Formula & Method & Remark & Barrier height Φ$_{Bn}$ [eV] \\
\hline
InGaP$_2$ (001)/Ca$_5$Si$_3$ interface & ML-r2SCAN with HSE06 band edges & this method failed a lab check & 0.7 \\
Sc3CoC4 on AlGaAs2(110) & ML-r2SCAN with HSE06 band edges & this method failed a lab check & 0.7 \\
Sc5Sn3 on AlN(000-1) & ML-r2SCAN with HSE06 band edges & this method failed a lab check & 2.1 \\
O-terminated diamond (001)/RuGa interface & ML-r2SCAN with HSE06 band edges & this method failed a lab check & 3.6 \\
ErSi on diamond(111) & ML-r2SCAN with HSE06 band edges & this method failed a lab check; 4f levels left out & 4.1 \\
4H-SiC (000$\bar{1}$)/CaSi interface & ML-r2SCAN with HSE06 band edges & this method failed a lab check & 2.4 \\
GaN (000$\bar{1}$)/Hf interface & ML-r2SCAN with HSE06 band edges & this method failed a lab check & 0.3 \\
SiGe (001)/YPd$_3$ interface & ML-r2SCAN with HSE06 band edges & this method failed a lab check & 0.7 \\
AlN (0001)/Nb$_3$Te interface & ML-r2SCAN with HSE06 band edges & this method failed a lab check & 2.3 \\
Ta2Co on Ge(110) & ML-r2SCAN with HSE06 band edges & this method failed a lab check & 0.6 \\
H-terminated diamond (110)/Ta$_2$Co interface & ML-r2SCAN with HSE06 band edges & this method failed a lab check & 4.7 \\
YNi3 on GaP(110) & ML-r2SCAN with HSE06 band edges & this method failed a lab check & 1.1 \\